Sc<sub>6</sub>Mn<sub>6</sub>Zn<sub>6</sub>Co<sub>3</sub>C<sub>5</sub> [Pmmn]; ML-r2SCAN; absorption of a small sphere in water (400 to 700 nm): 15.8 μm²/μm³
TiPdNi<sub>2</sub> [P2<sub>1</sub>/m]; ML-r2SCAN; absorption of a small sphere in water (400 to 700 nm): 8.21 μm²/μm³
H<sub>3</sub>PdZn [P2<sub>1</sub>/m]; ML-r2SCAN; absorption of a small sphere in water (400 to 700 nm): 27.7 μm²/μm³
ZrRh2Ag [P4/mmm]; ML-r2SCAN; absorption of a small sphere in water (400 to 700 nm): 7.29 μm²/μm³